Values estimated by a neural network for possibly hypothetical materials (not calculations):

Compound & Theory & Remark & Result \\
\hline
La₀.₅Y₀.₅Al₀.₅Sc₀.₅O₃/BiGaO₃ heterojunction, (001) orientation, at the in-plane lattice constant of NdGaO₃ & an ML model of a dielectric-dependent hybrid+SOC & this method failed a lab check & VBO (La₀.₅Y₀.₅Al₀.₅Sc₀.₅O₃ relative to BiGaO₃) -1.15 eV \\
SrSnO₃/SrSn₀.₂₅Ti₀.₇₅O₃ heterojunction, (001) orientation, at the in-plane lattice constant of La₀.₅Bi₀.₅In₀.₅Y₀.₅O₃ & an ML model of a dielectric-dependent hybrid+SOC & this method failed a lab check & VBO (SrSnO₃ relative to SrSn₀.₂₅Ti₀.₇₅O₃) -0.69 eV \\
Sr₀.₅Pb₀.₅Zr₀.₂₅Ti₀.₇₅O₃/BaTiO₃ heterojunction, (001) orientation, at the in-plane lattice constant of BaTiO₃ & an ML model of a dielectric-dependent hybrid+SOC & this method failed a lab check & VBO (Sr₀.₅Pb₀.₅Zr₀.₂₅Ti₀.₇₅O₃ relative to BaTiO₃) 0.62 eV \\
Sr₀.₅Pb₀.₅Ti₀.₂₅Ge₀.₇₅O₃/K₀.₅Na₀.₅TaO₃ heterojunction, (001) orientation, at the in-plane lattice constant of LSAT & an ML model of a dielectric-dependent hybrid+SOC & this method failed a lab check & VBO (Sr₀.₅Pb₀.₅Ti₀.₂₅Ge₀.₇₅O₃ relative to K₀.₅Na₀.₅TaO₃) 1.12 eV \\
NaNbO₃/PbSnO₃ heterojunction, (001) orientation, at the in-plane lattice constant of PrScO₃ & an ML model of a dielectric-dependent hybrid+SOC & this method failed a lab check & VBO (NaNbO₃ relative to PbSnO₃) -0.36 eV \\
β-Al₀.₂₅In₀.₂₅Ga₁.₅O₃/β-(Al₀.₆₂₅Ga₀.₃₇₅)₂O₃ heterojunction, (001) orientation, at the in-plane lattice constant of β-Ga₂O₃ & an ML model of a dielectric-dependent hybrid+SOC & this method failed a lab check & VBO (β-Al₀.₂₅In₀.₂₅Ga₁.₅O₃ relative to β-Al₁.₂₅Ga₀.₇₅O₃) 0.20 eV \\
BaSnO₃/LaGa₀.₂₅Sc₀.₇₅O₃ heterojunction, (001) orientation, at the in-plane lattice constant of NdInO₃ & an ML model of a dielectric-dependent hybrid+SOC & this method failed a lab check & VBO (BaSnO₃ relative to LaGa₀.₂₅Sc₀.₇₅O₃) -0.60 eV \\
β-Ga₂O₃/β-AlIn₀.₂₅Ga₀.₇₅O₃ heterojunction, (2̄01) orientation, at the in-plane lattice constant of β-In₀.₂₅Ga₁.₇₅O₃ & an ML model of a dielectric-dependent hybrid+SOC & this method failed a lab check & VBO (β-Ga₂O₃ relative to β-AlIn₀.₂₅Ga₀.₇₅O₃) 0.09 eV \\
β-In0.25Ga1.75O3/β-Al1.5Ga0.5O3 on β-AlIn0.25Ga0.75O3(010) & an ML model of a dielectric-dependent hybrid+SOC & this method failed a lab check & VBO (β-In₀.₂₅Ga₁.₇₅O₃ relative to β-Al₁.₅Ga₀.₅O₃) 0.12 eV \\
Sr₀.₅Pb₀.₅Zr₀.₅Hf₀.₅O₃/KTa₀.₇₅Nb₀.₂₅O₃ heterojunction, (001) orientation, at the in-plane lattice constant of SrTiO₃ & an ML model of a dielectric-dependent hybrid+SOC & this method failed a lab check & VBO (Sr₀.₅Pb₀.₅Zr₀.₅Hf₀.₅O₃ relative to KTa₀.₇₅Nb₀.₂₅O₃) 1.17 eV \\
NaTa₀.₇₅Sb₀.₂₅O₃/AgNbO₃ heterojunction, (001) orientation, at the in-plane lattice constant of BaTi₀.₅Ge₀.₅O₃ & an ML model of a dielectric-dependent hybrid+SOC & this method failed a lab check & VBO (NaTa₀.₇₅Sb₀.₂₅O₃ relative to AgNbO₃) -1.18 eV \\
β-AlGaO3/β-Al1.5Ga0.5O3 on β-Ga2O3(010) & an ML model of a dielectric-dependent hybrid+SOC & this method failed a lab check & VBO (β-AlGaO₃ relative to β-Al₁.₅Ga₀.₅O₃) 0.13 eV \\
K0.5Na0.5NbO3/LaLuO3 on SrTiO3(001) & an ML model of a dielectric-dependent hybrid+SOC & this method failed a lab check & VBO (K₀.₅Na₀.₅NbO₃ relative to LaLuO₃) -0.53 eV \\
K0.5Ag0.5Ta0.5Nb0.5O3/Ba0.5Sr0.5Sn0.75Ge0.25O3 on BaTiO3(001) & an ML model of a dielectric-dependent hybrid+SOC & this method failed a lab check & VBO (K₀.₅Ag₀.₅Ta₀.₅Nb₀.₅O₃ relative to Ba₀.₅Sr₀.₅Sn₀.₇₅Ge₀.₂₅O₃) 0.57 eV \\
Sr₀.₅Pb₀.₅Ti₀.₇₅Ge₀.₂₅O₃/YAl₀.₂₅In₀.₇₅O₃ heterojunction, (001) orientation, at the in-plane lattice constant of BiAlO₃ & an ML model of a dielectric-dependent hybrid+SOC & this method failed a lab check & VBO (Sr₀.₅Pb₀.₅Ti₀.₇₅Ge₀.₂₅O₃ relative to YAl₀.₂₅In₀.₇₅O₃) 0.97 eV \\
K₀.₅Na₀.₅NbO₃/Ba₀.₅Pb₀.₅Hf₀.₂₅Ge₀.₇₅O₃ heterojunction, (001) orientation, at the in-plane lattice constant of SrTiO₃ & an ML model of a dielectric-dependent hybrid+SOC & this method failed a lab check & VBO (K₀.₅Na₀.₅NbO₃ relative to Ba₀.₅Pb₀.₅Hf₀.₂₅Ge₀.₇₅O₃) -0.66 eV \\
β-Al1.25In0.5Ga0.25O3/β-Al0.5Ga1.5O3 on β-Al1.25In0.25Ga0.5O3(−201) & an ML model of a dielectric-dependent hybrid+SOC & this method failed a lab check & VBO (β-Al₁.₂₅In₀.₅Ga₀.₂₅O₃ relative to β-Al₀.₅Ga₁.₅O₃) 0.17 eV \\
β-(Al₀.₃₇₅Ga₀.₆₂₅)₂O₃/β-(Al₀.₆₂₅Ga₀.₃₇₅)₂O₃ heterojunction, (2̄01) orientation, at the in-plane lattice constant of β-Al₀.₂₅In₀.₂₅Ga₁.₅O₃ & an ML model of a dielectric-dependent hybrid+SOC & this method failed a lab check & VBO (β-Al₀.₇₅Ga₁.₂₅O₃ relative to β-Al₁.₂₅Ga₀.₇₅O₃) 0.17 eV \\
La0.5Bi0.5Al0.25Sc0.75O3/Sr0.5Pb0.5TiO3 on Sr0.5Pb0.5TiO3(001) & an ML model of a dielectric-dependent hybrid+SOC & this method failed a lab check & VBO (La₀.₅Bi₀.₅Al₀.₂₅Sc₀.₇₅O₃ relative to Sr₀.₅Pb₀.₅TiO₃) -0.17 eV \\
KNbO3/CaZr0.75Ti0.25O3 on SrZrO3(001) & an ML model of a dielectric-dependent hybrid+SOC & this method failed a lab check & VBO (KNbO₃ relative to CaZr₀.₇₅Ti₀.₂₅O₃) 0.57 eV \\
PbSnO₃/LaScO₃ heterojunction, (001) orientation, at the in-plane lattice constant of SrHfO₃ & an ML model of a dielectric-dependent hybrid+SOC & this method failed a lab check & VBO (PbSnO₃ relative to LaScO₃) 0.57 eV \\
β-Lu₂O₃/β-(In₀.₁₂₅Ga₀.₈₇₅)₂O₃ heterojunction, (010) orientation, at the in-plane lattice constant of β-Ga₂O₃ & an ML model of a dielectric-dependent hybrid+SOC & this method failed a lab check & VBO (β-Lu₂O₃ relative to β-In₀.₂₅Ga₁.₇₅O₃) 0.57 eV \\
β-(Al₀.₇₅In₀.₂₅)₂O₃/β-Al₁.₂₅In₀.₂₅Ga₀.₅O₃ heterojunction, (001) orientation, at the in-plane lattice constant of β-Ga₂O₃ & an ML model of a dielectric-dependent hybrid+SOC & this method failed a lab check & VBO (β-Al₁.₅In₀.₅O₃ relative to β-Al₁.₂₅In₀.₂₅Ga₀.₅O₃) -0.05 eV \\
β-Al0.25In0.5Ga1.25O3/β-Ga2O3 on β-Al0.25In0.25Ga1.5O3(−201) & an ML model of a dielectric-dependent hybrid+SOC & this method failed a lab check & VBO (β-Al₀.₂₅In₀.₅Ga₁.₂₅O₃ relative to β-Ga₂O₃) 0.29 eV \\